# Estimates from a network trained on simulations for possibly hypothetical materials (not calculations)

LaTaVGaO₈ (space group P1, #1) by ML-r2SCAN+U shifted to the HSE06 gap → estimated absorption onset relative to the band gap 0.101 eV
FCl (space group C2/c) by ML-r2SCAN+rVV10 shifted to the HSE06 gap → estimated absorption onset relative to the band gap 0.277 eV
K(H₂S)(SH) (space group P1̄, #2) by ML-r2SCAN+rVV10 shifted to the HSE06 gap → estimated absorption onset relative to the band gap 0.103 eV
zinc nickel fluoride (ZnNi₄F₈) (space group R3̄m, #166) by ML-r2SCAN+U shifted to the HSE06 gap → estimated absorption onset relative to the band gap 0.469 eV
CdGaIrPdCl₁₂ (space group P321, #150) by ML-r2SCAN+rVV10 shifted to the HSE06 gap → estimated absorption onset relative to the band gap 0.027 eV
Ba₂SbH₃ (space group C2/m, #12) by ML-r2SCAN shifted to the HSE06 gap + spin-orbit coupling → estimated absorption onset relative to the band gap 0.318 eV
C₇H₇ClN₂ (space group P1̄, #2) by ML-r2SCAN+rVV10 shifted to the HSE06 gap → estimated absorption onset relative to the band gap 0.077 eV
HfAs₂O₇ (hafnium pyroarsenate) (space group Cc, #9) by ML-r2SCAN shifted to the HSE06 gap → estimated absorption onset relative to the band gap 0.398 eV
Li₃Mg₃RhAu₃F₂₁ (space group P1̄, #2) by ML-r2SCAN shifted to the HSE06 gap → estimated absorption onset relative to the band gap 0.078 eV
KGe₂N₃ (space group P2₁/c, #14) by ML-r2SCAN shifted to the HSE06 gap → estimated absorption onset relative to the band gap 0.219 eV
cesium sodium hafnium bromide (CsNaHfBr₆) (space group P3̄1c, #163) by ML-r2SCAN+rVV10 shifted to the HSE06 gap → estimated absorption onset relative to the band gap 0.008 eV
sodium gold chloride (Na₂AuCl₄) (space group P4/mmm, #123) by ML-r2SCAN+rVV10 shifted to the HSE06 gap → estimated absorption onset relative to the band gap 0.197 eV
C11H11ClN4O2 (space group Cc) by ML-r2SCAN+rVV10 shifted to the HSE06 gap → estimated absorption onset relative to the band gap 0.036 eV
calcium tantalum oxide (Ca₄Ta₆O₁₉) (space group I23, #197) by ML-r2SCAN shifted to the HSE06 gap → estimated absorption onset relative to the band gap 0.662 eV
Sr3OF8 (space group Cc) by ML-r2SCAN+U shifted to the HSE06 gap → estimated absorption onset relative to the band gap 0.016 eV
CaNd2Ta2Mo3N12 (space group I4/mmm) by ML-r2SCAN shifted to the HSE06 gap (remark: 4f levels left out) → estimated absorption onset relative to the band gap 0.435 eV
V₅O₄(BO₃)₂ (space group P2₁2₁2, #18) by ML-r2SCAN+U shifted to the HSE06 gap → estimated absorption onset relative to the band gap 0.013 eV
Ca2YCr2F11 (space group P32) by ML-r2SCAN+U shifted to the HSE06 gap → estimated absorption onset relative to the band gap 0.234 eV
MnTe₈Cl₂ (space group C2/c, #15) by ML-r2SCAN+rVV10 shifted to the HSE06 gap → estimated absorption onset relative to the band gap 0.267 eV
osmium molybdenum sulfide (OsMo₂S₄) (space group P1̄, #2) by ML-r2SCAN shifted to the HSE06 gap → estimated absorption onset relative to the band gap 0.126 eV
cesium hafnium sulfide (Cs₂Hf₂S₅) (space group C2/c, #15) by ML-r2SCAN+rVV10 shifted to the HSE06 gap → estimated absorption onset relative to the band gap 0.192 eV
TlAtO2F2 (space group Cmcm) by ML-r2SCAN shifted to the HSE06 gap + spin-orbit coupling → estimated absorption onset relative to the band gap 0.159 eV
NaAlHf2O6 (space group C2/c) by ML-r2SCAN shifted to the HSE06 gap → estimated absorption onset relative to the band gap 0.396 eV
Al₁₁H₁₅Ca₃O₆ (space group P1̄, #2) by ML-r2SCAN+rVV10 shifted to the HSE06 gap → estimated absorption onset relative to the band gap 0.263 eV
C8H7CuClN3 (space group P-1) by ML-r2SCAN+rVV10 shifted to the HSE06 gap → estimated absorption onset relative to the band gap 0.067 eV
HfOF2 (space group Pbcm) by ML-r2SCAN+rVV10 shifted to the HSE06 gap → estimated absorption onset relative to the band gap 0.181 eV
Sr₂Ta₂O₇ (strontium pyrotantalate) (space group Cmcm, #63) by ML-r2SCAN shifted to the HSE06 gap → estimated absorption onset relative to the band gap 0.605 eV
titanium aluminum vanadium oxide (Ti₃Al₆V₃O₁₆) (space group R3m, #160) by ML-r2SCAN+rVV10 shifted to the HSE06 gap → estimated absorption onset relative to the band gap 0.106 eV
Sr3BrI7 (space group P21) by ML-r2SCAN+U+rVV10 shifted to the HSE06 gap → estimated absorption onset relative to the band gap 0.094 eV
Ba2VWO6 (space group P21/c) by ML-r2SCAN+U shifted to the HSE06 gap → estimated absorption onset relative to the band gap 0.331 eV
sodium lutetium aluminum telluride (Na₂Lu₂Al₆Te₁₃) (space group P3, #143) by ML-r2SCAN+rVV10 shifted to the HSE06 gap → estimated absorption onset relative to the band gap 0.422 eV
strontium gold manganese oxide (SrAuMnO₆) (space group Amm2, #38) by ML-r2SCAN shifted to the HSE06 gap → estimated absorption onset relative to the band gap 0.131 eV